ML-r2SCAN+rVV10 predicts that In0.47Sn0.27Ta0.26O1.895 glass (remark: a learned potential made the glass) has an elastic modulus (E) of 110 GPa.
ML-r2SCAN+rVV10 predicts that Ge4Pb27Se38Te31 glass (remark: a learned potential made the glass) has an elastic modulus (E) of 21.1 GPa.
ML-r2SCAN+rVV10 gives Ga19In28Te53 glass (remark: a learned potential made the glass) an elastic modulus (E) of 31.4 GPa.
ML-r2SCAN+rVV10 gives non-crystalline Sb38Ta62 (remark: a learned potential made the glass) an elastic modulus (E) of 98 GPa.